Values estimated by a neural network (not calculations)

ML-r²SCAN+rVV10 gives melt-quenched amorphous Mg15.1In14.6Ga13.3O57 (remark: a learned potential made the glass) a density of 5.3 g cm⁻³.